Machine-learning estimates, not calculations

compound, case, theory, "energy lowering upon pairing, C_Zn(+2) + v_Zn(0) → C_Zn–v_Zn(+2) [eV]"
wurtzite ZnO, C_Zn substitution paired with a V_Zn vacancy, ML-predicted HSE06, 1.44